Estimates, from a fitted model

Columns: ML-estimated volume per atom [Å³]; ML-estimated formation enthalpy [eV atom⁻¹]
S1 Th1 Y1 25.3, -1.52
Cl5 Ir1 U1 (space group P4/mmm) 26.3, -1.51
Al1 H2 I4 N2 S4 Th6 (space group Cmcm) 24.4, -1.79
Cs2 Fe3 Se6 U1 28.3, -1.05
ThRu2Al2B (space group P4/mmm) 16.19, -0.68
K2 Pu3 S1 Te6 32.5, -1.37
H16PdU1.5C4.5I2N2 (space group C2/c) 12.53, -0.35
Np1 O1 P1 Rb1 22.7, -1.98
UCu3Al2 15.93, -0.26
Ag1 Cs1 Ti3 U1 26.0, 0.04
Bi1 N2 O6 Sr4 U1 16.26, -2.50
UBiO 21.4, -2.02
Co2 Cu3 P6 Sb4 U3 18.38, -0.60
Rb2U0.95Re0.05O4Cl4H4 19.37, -1.86
Pu0.94Ce0.06Zn2 20.1, -0.33
C7 N1 O10 U2 Zr3 15.09, -2.06
Nd6 S12 U1 22.8, -2.21
C5 K3 N5 O2 Se5 U1 23.4, -0.53
Na4Th2U3S15 24.3, -1.70
K2 O14 S2 U3 16.24, -2.62
K0.2Cs0.8ThCuSe3 29.8, -1.52
Th6 Tl7 28.5, -0.30
O14 Rb2 Se2 U3 17.54, -2.51
Am1 Cd4 Cl15 Mg2 25.5, -1.75
Se2 Te5 Th2 30.3, -1.19
B2 C3 Th1 10.88, -0.38
Ba1 Li2 Np1 O7 V1 12.62, -2.87
As1 Ba1 H2 Np1 O7 13.64, -2.25
Co4 Ga8 U1 14.67, -0.35
CuNpTlS3 22.8, -1.15